Estimates, from a fitted model

Columns: ML-estimated melting point T_m [K]; ML-estimated volume per atom [Å³]; ML-estimated modulus of elasticity [GPa]; ML-estimated modulus of compression [GPa]; ML-estimated linear thermal expansion coefficient [×10⁻⁶ K⁻¹]
Dy26Al9Ru8 | 1249, 24.1, 84, 74, 11.1
SeS3 | 391, 25.5, 17.9, 11, 30.7
EuZnGeSe4 | 1212, 26.3, 49.4, 38, 12.6
Cs2Ni3Br8 | 950, 29.4, 20.2, 17, 29.6
NaSeHfN | 1787, 17.38, 127, 80, 13.7
KBaSr3F9 | 1460, 17.52, 71, 57, 21.7
Cs6Nd3Fe5O15 | 1604, 18.51, 74, 65, 12.9
Ce2Gd | 1034, 33.5, 38.5, 25, 8.8
LuBr3 | 1227, 33.2, 24.0, 18, 22.3
GeLiSc [F-43m] | 1613, 17.65, 129, 69, 14.9
SiSb2 | 918, 25.1, 69, 53, 13.5
K3CoH5 | 728, 17.68, 25.6, 17, 28.1
C12H14BrN2O7 | 421, 10.06, 16.7, 12, 29.6
Ag3InS4 | 995, 22.6, 34.7, 54, 9.5
ClO | 157, 21.2, 10.8, 6.7, 44.8
Sn3.6Ge0.4P2.65 | 808, 23.9, 75, 49, 13.3
SOF2 | 164, 16.27, 9.1, 6.2, 39.6
V8Ir26O9 | 1886, 12.69, 319, 290, 7.7
Ca2Ni17 | 1570, 12.55, 181, 150, 12.8
Zr3Co0.75Rh0.25 | 1439, 20.0, 102, 110, 9.7
NaPr0.03B0.97O2 | 1263, 11.23, 58, 52, 19.9
ScI3 | 1009, 38.3, 23.5, 14, 24.7
ScV6NiRu3 | 1766, 14.00, 222, 210, 8.5
La4CdSb5 | 1796, 31.6, 76, 59, 12.9